| Crystal | Space group | Theory | Remark | Highest-frequency Γ mode without LO–TO splitting [1/cm] |
|---|---|---|---|---|
| SrGeIn | P-62m | ML-r²SCAN | without LO-TO splitting | 183 |
| BaSn(PO4)2 | P-1 | ML-r²SCAN | without LO-TO splitting | 1185 |
| B3GaO6 | Cmc21 | ML-r2SCANh | without LO-TO splitting | 1320 |
| chromium ditelluride | Pa-3 | ML-r²SCAN | without LO-TO splitting | 201 |
| Ga5P3Te2S | P1 | ML-r²SCAN | without LO-TO splitting | 390 |
| InSnSb | P-3m1 | ML-r2SCAN+rVV10 | without LO-TO splitting | 158 |
| Ga3Si2MoAs3 | P4/n | ML-r2SCAN+rVV10 | without LO-TO splitting | 413 |
| La3Y7Cu14SbSe23 | P1 | ML-r²SCAN | without LO-TO splitting | 239 |
| BaCd2As2 | C2 | ML-r2SCAN+rVV10 | without LO-TO splitting | 186 |
| YGeNbO6 | P-31c | ML-r²SCAN | without LO-TO splitting | 758 |
| Ti3Sb4O12 | I-43d | ML-r²SCAN | without LO-TO splitting | 905 |
| S2C | Fm-3m | ML-r²SCAN | without LO-TO splitting | 1142 |
| LiSrLuS3 | C2/m | ML-r²SCAN | without LO-TO splitting | 353 |
| SrSiTeO6 | P-31c | ML-r²SCAN | without LO-TO splitting | 797 |
| CaBa5Ta2O2N6 | Pc | ML-r²SCAN | without LO-TO splitting | 847 |
| Dy2InTe | Cmcm | ML-r²SCAN | without LO-TO splitting | 179 |
| Cu2IrPbF12 | Pmmn | ML-r2SCAN+U | without LO-TO splitting | 628 |
| Sr15CdHgSe4S13 | P1 | ML-r2SCAN+rVV10 | without LO-TO splitting | 251 |
| Au7Ag | Fm-3m | ML-r²SCAN | without LO-TO splitting | 158 |
| SrGe3H4O4F4 | P21/m | ML-r²SCAN | without LO-TO splitting | 3653 |
| CdSi(LaO3)2 | R-3 | ML-r2SCAN+U | without LO-TO splitting | 734 |
| PdLa3Ti4O12 | Pm | ML-PBEsol+U | without LO-TO splitting | 719 |
| NiGeO3 | R3c | ML-r2SCAN+U | without LO-TO splitting | 745 |
| Mn5VO12 | C2/m | ML-r2SCAN+U | without LO-TO splitting | 675 |